Estimated by a model fitted to DFT

With ML-estimated HSE06, we obtain for a single Hf vacancy as a nearest neighbour of Cd occupying one Hf site in monoclinic HfO2 an equilibrium binding energy at mid-gap of -1.3 eV.
With estimated r2SCAN, we obtain for interstitial Co in the +2 charge state in SiC (space group P63mc) (4H) an energy barrier for diffusion (excluding formation) of 2.11 eV.